Estimates, from a fitted model

For each compound: ML-estimated volume per atom [Å³]; ML-estimated volume modulus [gigapascals]; ML-estimated hardness [GPa]
Na2MnP4.75As0.25O15, 12.53 49.9 4.74
MnGaBi0.79Nd0.21PbO6, 12.69 112 5.7
HoCo2ReO6, 11.20 169 9.2
K6Bi4O9, 20.3 28.3 2.15
SrErNaTe3, 32.3 32.1 1.35
NaSrF4, 14.29 46.0 1.63
NaEr2Cu3S5 (Cmcm), 18.98 69 2.78
Br5PdSn2, 29.3 19.4 0.87